Machine-learning estimates, not calculations

1. I4/mmm MoSi2(101) on C2/c Cu6Sn5(001): ML-estimated r2SCAN+rVV10 work of separation 2.4 J/m²